# Learned estimates of DFT results for known or invented materials

| Crystal | Symmetry | Case | Functional | Remark | (+/0) thermodynamic transition level above the valence band edge [eV] |
|---|---|---|---|---|---|
| BiNb₇O₁₉ (bismuth niobium oxide) | No. 188 | O vacancy | ML-DD-RSH-CAM | further charges may be stable | 3.94 |
| SrWON₂ | No. 1 | La incorporated on the Sr sublattice | ML-r2SCAN with HSE06 band edges | further charges may be stable | 1.40 |
| ZnS (zinc sulfide) | No. 216 | Mn incorporated on the Zn sublattice | ML-r2SCAN | further charges may be stable | 0.16 |
| La₇ScN₈ (lanthanum scandium nitride) | No. 8 | N-on-La antisite | ML-r2SCAN with HSE06 band edges | further charges may be stable | 0.73 |
| ZnGa₂GeN₄ | No. 121 | C incorporated on the N sublattice | ML-r2SCAN with HSE06 band edges | further charges may be stable | 0.06 |
| ordered TaZnI₀.₅Br₀.₅O₃ | No. 2 | Ni incorporated on the Zn sublattice | ML-r2SCAN with HSE06 band edges | further charges may be stable | 0.32 |
| Y₂MgSe₄ (yttrium magnesium selenide) | No. 227 | Li incorporated on the Mg sublattice | ML-HSE06 | further charges may be stable | 0.10 |
| Sr₇ZrSi₆O₂₁ | No. 148 | O vacancy | ML-DD-RSH-CAM | further charges may be stable | 5.25 |